FeB4 on Cd2SeTe(110) by ML-r2SCAN -> areal energy density of the interface 1.84 J/m2
NbTi2H7 [I-4] by ML-r2SCAN -> Drude plasma frequency 1.75 eV
Mg3WO8 [Immm] by ML-HSE06 -> predicted band-gap energy 3.48 eV
antiperovskite Sr3BiN(110)/P-AuBr(001), coincidence cell 2 by ML-r²SCAN+rVV10 with HSE06 band edges -> valence band discontinuity ΔEv (positive if higher in Sr3BiN) 1.66 eV
MgS0.125Se0.5625Te0.3125/GaAsSb (Sb content 68.75%) heterostructure on InP(110) by ML-HSE06 + SOC (remark: this method failed a lab check) -> valence band discontinuity ΔEv (positive if higher in MgS0.125Se0.5625Te0.3125) -1.75 eV
monolayer MoS2 on Ru(0001) by ML-r²SCAN+rVV10 with HSE06 band edges (remark: this method failed a lab check) -> Schottky barrier to the conduction band 0.74 eV
Fe72Al14Ba14 metallic glass by ML-r2SCAN (remark: a learned potential made the glass; the modulus is about 15% above a fully relaxed glass's) -> E-modulus 64 GPa
Mo3V4Nb [Pmmm] by ML-r2SCAN -> incompressibility 216 GPa
Al2O3 with a W3Tc metal gate by ML-r2SCAN (remark: a learned potential made the glass; this method failed a lab check) -> eWF 4.10 eV
RuTl2F6 [C2/m] by ML-r2SCAN -> modulus of rigidity 8.9 GPa
La2Pd5Ag [I4/mmm] by ML-r2SCAN -> predicted band-gap energy 0.00 eV
In0.25Al0.625Ga0.125As/GaSb heterostructure on InP(110) by ML-HSE06 + SOC (remark: this method failed a lab check) -> conduction band discontinuity ΔEc (positive if higher in GaSb) 0.15 eV
LuSi on diamond(001) by ML-r²SCAN with HSE06 band edges (remark: this method failed a lab check) -> Schottky barrier to the conduction band 4.32 eV
a-Ag25Te75 (at.%) by ML-r²SCAN+rVV10 (remark: a learned potential made the glass) -> E-modulus 30.0 GPa
ErPt3 deposited on AlN(0001) by ML-r2SCAN -> areal energy density of the interface 1.73 J/m2
orthorhombic Sb2S3(100)/chalcopyrite ZnSnSb2(100) by ML-r²SCAN+rVV10 with HSE06 band edges -> valence band discontinuity ΔEv (positive if higher in Sb2S3) -1.39 eV